Machine-learning estimates, not calculations

[ML-predicted DFT-HSE06] bixbyite indium(III) oxide [Ia-3], defect pair of a Ge-for-In substitution and a Sr-for-In substitution (Ge_In–Sr_In) (remark: shallow levels aren't counted): E(+1/0) - E_VBM = 0.5 eV